Estimates, from a fitted model

For each compound: ML-estimated room-temperature thermal conductivity [W m⁻¹ K⁻¹]; ML-estimated Debye temperature [kelvins]
CdSiSb2, 4.68 220
GaBiSeO, 7.5 200
LiPS2 (C2/c), 2.83 300
Si0.85Ge0.15C, 123 1000
Mg8Zr4CdTe3S14, 1.46 290
NiTmP, 14.3 340
CaS2Zn, 2.67 350
LaS2Tl, 1.22 200